Estimates from a network trained on simulations for known or invented materials.

P21/c Co2Al9(001) on P-1 HfZrO4(110) [baddeleyite (110)], fit 3
functional: ML-r²SCAN+rVV10 with HSE06 band edges
remark: this method failed a lab check
electron barrier: 1.00 eV

CaCd$_4$S$_5$ [I$\bar{4}$m2, tetragonal]
functional: ML-r2SCAN
electronic permittivity by r2SCAN: 4.94

Pt3Ge [I4/mmm], (101) surface
functional: ML-r2SCAN
work function: 5.13 eV

BaSe (100)/InTaO$_4$ (010) interface
functional: ML-r²SCAN+rVV10
remark: this method failed a lab check
work of separation: 0.81 J/m²

Cd$_{14}$SnSe$_{16}$ [Cm, monoclinic]
functional: ML-r²SCAN+D4
shear modulus: 13.9 GPa

WO$_3$ (001)/SrO (100) interface
functional: ML-r²SCAN+rVV10
remark: this method failed a lab check
work of separation: 0.48 J/m²

interface between VNi$_2$ and H-terminated diamond (001)
functional: ML-r²SCAN with HSE06 band edges
remark: this method failed a lab check
electron barrier: 4.74 eV

Pt$_3$La in contact with a-SiO$_2$
functional: ML-r2SCAN
remark: a learned potential made the glass; this method failed a lab check
effective work function: 3.74 eV

MgBr$_2$ (0001)/ZrCl$_2$ (0001) interface, coincidence cell 2
functional: ML-r²SCAN+rVV10
remark: this method failed a lab check
work of separation: 0.19 J/m²

Ta$_2$Cu$_2$Pd$_4$Rh (0 0 1) surface [Cmcm, orthorhombic]
functional: ML-r2SCAN
work function: 4.69 eV

Ca3Al2Si3O12 [Ia-3d], neutral O vacancy, O-rich
functional: ML-r2SCAN
formation energy: 6.55 eV

Hg0.1875Mg0.8125Se/GaAs0.8125P0.1875 on InP(001)
functional: ML-HSE06 + spin-orbit coupling
remark: this method failed a lab check
hole barrier from the first layer into the second: -1.37 eV

amorphous Ge29As57Zr14
functional: ML-r²SCAN+rVV10
remark: a learned potential made the glass
formation energy: -0.18 eV/atom

LiCa$_2$AlSe$_4$ [Pmn2$_1$, orthorhombic]
functional: ML-r2SCAN
electronic permittivity: 4.53

La4Bi2N2Se [C2/m]
functional: ML-r2SCAN
mean linear thermal expansion at 300 K: 11.5 ppm/K

Sr$_2$Ru$_2$BP$_2$ (0 0 1) surface [C2/m, monoclinic]
functional: ML-r2SCAN
surface energy: 0.61 J/m2

Cmce Ba2PdF6(100) on P6/mmm HfSn(0001)
functional: ML-r²SCAN+rVV10
remark: this method failed a lab check
work of separation: 2.47 J/m²

Tc impurity in Cu at T = 850 K
functional: ML-r2SCAN
free energy of segregation to grain boundaries: -0.29 eV

AlBO3 [Cmcm]
functional: ML-r2SCAN
electronic permittivity by r2SCAN: 2.97

Ba$_8$BeZn$_8$Sb$_4$Te$_{15}$ [P$\bar{3}$, trigonal]
functional: ML-r2SCAN
electronic permittivity by r2SCAN: 8.4

Nb$_3$W$_3$InSi [R3, rhombohedral]
functional: ML-r2SCAN
bulk modulus: 218 GPa

Ti$_4$GaSnN$_2$ [P$\bar{6}$m2, hexagonal]
functional: ML-r2SCAN
predicted band gap: 0.00 eV

LiC$_{12}$O$_2$H$_8$Cl [C2, monoclinic]
functional: ML-r²SCAN+rVV10
electron effective mass: 4.9 m_e

a-As$_{49}$In$_{15}$Se$_{21}$Sn$_{15}$
functional: ML-r²SCAN+rVV10
remark: a learned potential made the glass
density: 5.55 g/cm³

β-Ga$_2$O$_3$–β-In$_{0.5}$Al$_{1.5}$O$_3$ heterointerface, (010) orientation, at the in-plane lattice constant of β-Al$_{1.25}$In$_{0.5}$Ga$_{0.25}$O$_3$
functional: an ML model of a dielectric-dependent hybrid + spin-orbit coupling
remark: this method failed a lab check
electron barrier from the first layer into the second: 0.83 eV

Sc3CoC4 on SiGe(110)
functional: ML-r²SCAN with HSE06 band edges
remark: this method failed a lab check
electron barrier: 0.59 eV

Zr$_3$TaPtC$_{17}$ [C2/m, monoclinic]
functional: ML-r2SCAN
plasma frequency: 3.68 eV

Ag$_2$CdI$_4$ (1 1 0) surface [I$\bar{4}$, tetragonal]
functional: ML-r²SCAN+rVV10
surface energy: 0.23 J/m2

Li$_3$Ga$_2$Ag$_2$SbTe$_2$S$_6$ [I$\bar{4}$, tetragonal]
functional: ML-r²SCAN+rVV10
remark: without LO-TO splitting
highest zone-center phonon: 391 cm-1

spinel CdRh$_2$O$_4$
functional: ML-r2SCAN
electronic permittivity: 7.33

CdC$_4$HO$_4$N$_3$·2H$_2$O [P2$_1$/c, monoclinic]
functional: ML-r²SCAN+rVV10
hole mass: 6.8 m_e

Nb$_2$Te$_3$ (1 0 1) surface [P4$_2$/nmc, tetragonal]
functional: ML-r²SCAN+rVV10
work function: 4.79 eV